Surrogate-model predictions

{"formula": "Sr (0001)/YRh2 (110)", "xc": "ML-estimated r2SCAN+rVV10", "work of separation [J/m²]": 2.38}
{"formula": "Mo2GaC (0001)/VRh3 (111)", "xc": "ML-estimated r2SCAN+rVV10", "work of separation [J/m²]": 5.46}
{"formula": "Ag (001) in contact with In2O3 (110) (bixbyite type)", "xc": "ML-estimated r2SCAN+rVV10", "remark": "this method failed a lab check: a work of adhesion's change between two substrates", "work of separation [J/m²]": 1.27}
{"formula": "Fmmm Rb2P3(001) on I4/mmm Bi2O2Se(101)", "xc": "ML-estimated r2SCAN+rVV10", "work of separation [J/m²]": 0.5}
{"formula": "Li (110)/Ba2ZnO3 (001)", "xc": "ML-estimated r2SCAN+rVV10", "remark": "this method failed a lab check: work of separation", "work of separation [J/m²]": 1.05}
{"formula": "AgTaF6 (001)/K2PtS2 (001)", "xc": "ML-estimated r2SCAN+rVV10", "work of separation [J/m²]": 1.13}
{"formula": "R-3c TeO3(0001) on Pnma BaBr2(001)", "xc": "ML-estimated r2SCAN+rVV10", "work of separation [J/m²]": 1.18}
{"formula": "Fd-3m TiW(100) [bcc (100)] on Fm-3m YH2(111)", "xc": "ML-estimated r2SCAN+rVV10", "work of separation [J/m²]": 2.25}